Output of a DFT surrogate for known or invented materials (not first-principles results).

Task: estimate the ML-DFT (r2SCAN) result for cubic Hf₆IrIn (space group Pm3̄).
Answer: Poisson's ratio σ 0.38

Task: estimate the ML-DFT (r2SCAN) result for hexagonal YbCd₂ (space group P6₃/mmc).
Answer: Poisson's ratio σ 0.26